Predictions of a model fitted to DFT for known or invented materials:

With ML-r2SCAN+rVV10, we obtain for R-3c AlF3(01-12) on Fd-3m Ge(111) (remark: this method failed a lab check) a separation work of 0.51 J/m^2. With ML-r2SCAN+rVV10, we obtain for I4/mcm AgAuF4(100) on P-3m1 BaMg2P2(0001) (remark: this method failed a lab check) a separation work of 2.11 J/m^2. With ML-r2SCAN+rVV10, we obtain for Pu2C3-type Y2C3 (100) covered by tetragonal Ba2TiSi2O8 (100) (remark: this method failed a lab check) a separation work of 1.32 J/m^2. With ML-r2SCAN+rVV10, we obtain for body-centered cubic Mo (100) covered by α-Co2Si (001) (remark: this method failed a lab check) a separation work of 4.90 J/m^2. Calculations on cubic PbS (100) covered by tetragonal InBi (001), lattice match 3 with ML-r2SCAN+rVV10 (remark: this method failed a lab check) yield a separation work of 0.37 J/m^2. Calculations on cubic TiN (100) covered by cubic PbTe (100) with ML-r2SCAN+rVV10 (remark: this method failed a lab check) yield a separation work of 0.71 J/m^2. Calculations on InSe (0001) (P6_3/mmc) covered by cubic AcH2 (111) with ML-r2SCAN+rVV10 (remark: this method failed a lab check) yield a separation work of 1.06 J/m^2. Calculations on Cu3Au-type HfIr3 (111) covered by cubic CaO (100) with ML-r2SCAN+rVV10 (remark: this method failed a lab check) yield a separation work of 1.53 J/m^2. Calculations on Fm-3m Rb2TeCl6(110) on R-3m Cs2O(10-14) with ML-r2SCAN+rVV10 (remark: this method failed a lab check) yield a separation work of 0.34 J/m^2. With ML-r2SCAN+rVV10, we obtain for cubic RbHgF3 (110) covered by tetragonal Pt2Si (112) (remark: this method failed a lab check) a separation work of 1.40 J/m^2. Calculations on cubic ZnS (110) covered by orthorhombic As2O5 (100) with ML-r2SCAN+rVV10 (remark: this method failed a lab check) yield a separation work of 0.79 J/m^2. With ML-r2SCAN+rVV10, we obtain for P63/mmc WS2(0001) on Pn-3m Cu2O(111), fit 2 (remark: this method failed a lab check) a separation work of 0.61 J/m^2. Calculations on tetragonal LuVO4 (100) covered by rhombohedral InSe (0001) with ML-r2SCAN+rVV10 (remark: this method failed a lab check) yield a separation work of 0.28 J/m^2. With ML-r2SCAN+rVV10, we obtain for monoclinic ZrSe3 (001) covered by marcasite-type NiSb2 (010) (remark: this method failed a lab check) a separation work of 0.33 J/m^2. With ML-r2SCAN+rVV10, we obtain for tetragonal Na2HgO2 (001) covered by bixbyite Dy2O3 (110) (remark: this method failed a lab check) a separation work of 0.93 J/m^2. With ML-r2SCAN+rVV10, we obtain for cubic GaP (110) covered by cubic LiCl (100) (remark: this method failed a lab check) a separation work of 0.27 J/m^2.